These calculated values have been blurred a little, so none is exact.

We consider a nearest-neighbor F_O–Sn_Zn pair in ZnO, for which the approximate HSE06 (3+/1+) charge transition level below the CBM is 0.9 eV.
For the Rh Σ5(210) grain boundary with O at interstitial site 1, approximate r²SCAN gives the per-defect segregation energy as -1.40 eV.
Next is a nearest-neighbor F_O–Si_Zr pair in monoclinic ZrO2, where approximate HSE06 puts the binding energy of the complex (Fermi level at the host's own trapped hole's level, positive = bound) at about -0.48 eV.
With approximate r²SCAN+rVV10 with HSE06 band edges, the valence-band edge of AgScSe2 above that of NdOCl for tetragonal NdOCl(001) with a trigonal AgScSe2(10-10) overlayer (remark: 4f levels left out) is about 2.8 eV.
The value we adopt for the approximate r²SCAN+rVV10 with HSE06 band edges conduction-band edge of BN above that of phosphorene of 1L-BN/1L-phosphorene is about 2.60 eV.
Question: For rhombohedral Ba3Nb2O8(0001) with a cubic SnF3(111) overlayer, what is the valence-band edge of SnF3 above that of Ba3Nb2O8 in approximate r²SCAN+rVV10 with HSE06 band edges? Answer: 0.6 eV.
The impurity segregation energy from the bulk obtained with approximate HSE06 + spin-orbit coupling for P substituting for Si in plane 4 (site 1, 4 Si neighbors) at the a-Ti0.50Si0.50/Si interface, sample 14 is -0.12 eV.
For a system consisting of diffusion of interstitial hydrogen in ordered zinc-blende Si0.5Ge0.5 (+1 charge state), the approximate HSE06 3D migration barrier is about 0.7 eV.
The approximate HSE06 data give the binding energy of the complex (neutral defects, positive = bound) for a nearest-neighbor Mg_Cu–Na_Cu pair in cuprite Cu2O (remark: the host may rearrange around Mg_Cu–Na_Cu(0)) as 0.8 eV.
With approximate HSE06, the (4+/2+) charge transition level above the VBM for a nearest-neighbor C_O–C_O pair in monoclinic HfO2 (remark: C_O–C_O(+4) has rearranged away from the named sites; a level of C_O–C_O may be missing) is 2.19 eV.
Within approximate r²SCAN+rVV10 with HSE06 band edges, the valence-band edge of Mo0.25W0.75Te2 above that of LaOCl for LaOCl on Mo0.25W0.75Te2 (remark: this method failed a lab check: barrier for holes) comes to about 3.65 eV.
When substitutional In on Ge or Si sites at the Si0.5Ge0.5/Si(110) interface (1.19×10¹⁴ atoms/cm²) (remark: the alloy is an ordered stand-in) is treated with approximate HSE06, the impurity segregation energy (interface minus bulk Si0.5Ge0.5) is about 0.0 eV.
In this work, the valence-band edge of Al0.6875Ga0.3125N above that of Al0.5625Ga0.4375N for the AlGaN (Al content 68.75%)–AlGaN (Al content 56.25%) heterointerface, strained to AlN (0001) (remark: this method failed a lab check: barrier for holes) at the approximate HSE06 + spin-orbit coupling level is 0.0 eV.
The conduction-band edge of Hg0.0625Zn0.9375Te above that of Al0.875Ga0.125As0.0625Sb0.9375 obtained with approximate HSE06 + spin-orbit coupling for the Al0.875Ga0.125As0.0625Sb0.9375–HgZnTe (Hg content 6.25%) heterointerface, strained to GaSb (110) (remark: this method failed a lab check: barrier for electrons) is 0.06 eV.
